{"formula": "Li2PtF6", "sg": "P321", "xc": "ML-DFT-r2SCAN", "max. coupling kt² [%]": 0.13}
{"formula": "Sc3WTe2", "sg": "C2/m", "xc": "ML-r2SCAN+rVV10", "maximum plasma frequency [eV]": 2.25}
{"formula": "Bi2Se2Te", "sg": "R3m", "xc": "ML-r2SCAN+rVV10", "energy difference between the first and second conduction bands [eV]": 0.64}
{"formula": "tetragonal BiSbO4", "sg": "I4_1/a", "xc": "ML-DFT-HSE06", "refraction index": 2.22}
{"formula": "monoclinic Zn6AgGa2", "sg": "C2/m", "xc": "ML-DFT-r2SCAN", "minimum Drude plasma frequency over polarization directions [eV]": 6.60}
{"formula": "rhombohedral Co9Cu2SiAs12Rh3", "sg": "R3", "xc": "ML-DFT-r2SCAN", "Fermi-level density of states [per eV per atom]": 0.353}
{"formula": "Fr3NiF5", "sg": "P4/mbm", "xc": "ML-DFT-r2SCAN", "C33 [GPa]": 62}
{"formula": "hexagonal Hf2SbN", "sg": "P6_3/mmc", "xc": "ML-DFT-r2SCAN", "dip reflectance [%]": 46.7}